Within ML-r²SCAN with HSE06 band edges, a Li substitutional on Ca (Li_Ca) in Ca4TiN4 (No. 2) (remark: further charges may be stable) is found to have a charge-state transition level (0/+1) referenced to the VBM of 0.2 eV.
Within ML-r²SCAN with HSE06 band edges, interstitial H (H_i) in BeTe (No. 186) (remark: further charges may be stable) is found to have a charge-state transition level (0/+1) referenced to the VBM of 0.7 eV.
An In monovacancy (V_In) in Ba2TlInO6 (No. 14) was studied in ML-r²SCAN with HSE06 band edges (remark: further charges may be stable), where its charge-state transition level (0/+1) referenced to the VBM equals 1.1 eV.
A S interstitial (S_i) in K2Zn3S4 (No. 13) was studied in ML-DFT-HSE06 (remark: further charges may be stable), where its charge-state transition level (0/+1) referenced to the VBM equals 0.4 eV.
Nb on Hf's site in Ca3HfZr2N6 (C2/m) was studied in ML-DFT-HSE06 (remark: further charges may be stable), where its charge-state transition level (0/+1) referenced to the VBM equals 1.4 eV.
Interstitial Zn in ZnP2O6 (C2/c) was studied in ML-DFT-HSE06 (remark: further charges may be stable), where its charge-state transition level (0/+1) referenced to the VBM equals 5.3 eV.
Within ML-r²SCAN+rVV10 with HSE06 band edges, a Te monovacancy (V_Te) in Li6CaTe4 (No. 137) (remark: further charges may be stable) is found to have a charge-state transition level (0/+1) referenced to the VBM of 2.0 eV.
A Ga monovacancy (V_Ga) in GaO (No. 44) was studied in ML-r²SCAN+rVV10 with HSE06 band edges (remark: further charges may be stable), where its charge-state transition level (0/+1) referenced to the VBM equals 0.4 eV.
Interstitial N in SiP2O7NH3 (P3) was studied in ML-DFT-HSE06 (remark: further charges may be stable), where its charge-state transition level (0/+1) referenced to the VBM equals 2.2 eV.
Within ML-r²SCAN+rVV10 with HSE06 band edges, a Sb substitutional on Se (Sb_Se) in Sr2Ge2Se5 (No. 14) (remark: further charges may be stable) is found to have a charge-state transition level (0/+1) referenced to the VBM of 0.9 eV.
Cl on Se's site in InSe (P63mc) was studied in ML-r²SCAN with HSE06 band edges (remark: further charges may be stable), where its charge-state transition level (0/+1) referenced to the VBM equals 1.1 eV.
A Ca interstitial (Ca_i) in BaCa2As2 (No. 164) was studied in ML-DFT-HSE06 (remark: further charges may be stable), where its charge-state transition level (0/+1) referenced to the VBM equals 2.1 eV.
A H-on-Sb antisite defect (H_Sb) in SrMgSbH (No. 129) was studied in ML-r²SCAN with HSE06 band edges (remark: further charges may be stable), where its charge-state transition level (0/+1) referenced to the VBM equals 0.3 eV.
Within ML-r²SCAN with HSE06 band edges, an O interstitial (O_i) in Hf3MgCd2SiO11 (No. 13) (remark: further charges may be stable) is found to have a charge-state transition level (0/+1) referenced to the VBM of 1.0 eV.
Interstitial O in K4LaGd3Cu4O12 (Cc) was studied in ML-r²SCAN with HSE06 band edges (remark: further charges may be stable), where its charge-state transition level (0/+1) referenced to the VBM equals 0.4 eV.
Within ML-r²SCAN with HSE06 band edges, a Cl interstitial (Cl_i) in RbMgCl3 (No. 194) (remark: further charges may be stable) is found to have a charge-state transition level (0/+1) referenced to the VBM of 1.8 eV.